ML estimates for possibly hypothetical materials.

| formula | method | remark | work of separation [J/m²] |
|---|---|---|---|
| Fm-3m ZrN(100) on I-42d SiO2(001) | ML-r2SCAN+rVV10 | this method failed a lab check | 2.04 |